Output of a DFT surrogate for real and hypothetical materials

## Tl2VN(P2N7) (space group Pnma, No. 62)
ML-r2SCAN+U results
mh* (∥ c): 5.0 mₑ

## Ba4MoN4 (space group P-1, No. 2)
ML-r2SCAN shifted to the HSE06 gap results
η_max of an ideal 0.5 μm thick solar cell (direct transitions only): 18.0 %